Rough figures, taken from calculations and perturbed at random

approximate HSE06 gives a vacancy–hydrogen defect pair (V_Si–H_i) in low quartz (silicon(IV) oxide) a donor level (+/0) above Ev of 2.58 eV.